Estimates, from a fitted model

For each compound: ML-estimated highest phonon frequency [cm^-1]; ML-estimated total thermal conductivity [W/m·K]; ML-estimated volume per atom [Å³]
SnCCl3F3 | 1200 0.9 21.7
MnGeO4 | 790 11 10.03
Ge0.965In0.0389Fe0.0021O2H0.017 | 1000 11 12.54
TeCuH2O5 | 2300 3.6 10.27
GdCoO3 | 670 5.6 10.54
SrNiAg2Ge12 | 260 11 19.59
EuAg9Sb3S13 | 350 0.40 22.8
La2NiS4 | 360 1.3 21.4
PrCrSe2O | 470 1.9 18.45
AgTe2Cl | 200 0.53 28.3
CrSi2O6F2 | 1300 3.7 13.39
CsVSeF4 (P21/c, #14) | 680 0.78 19.72
Ca0.95Cd0.05ZnF4 | 480 2.3 12.95
NiP2H20Cl2O12F2 | 3200 1.5 9.86
La3W(FS2)3 | 530 1.3 19.88
Sm2ZnO4 | 640 3.5 14.69